Machine-learning estimates for known or invented materials:

[ML-DFT-r2SCAN] Sc8ZrRuB10O30 (#2): shear modulus = 89 GPa
[ML-DFT-r2SCAN] a-Ge40As16Se44 (at.%) (remark: a learned potential made the glass): static dielectric constant = 16.3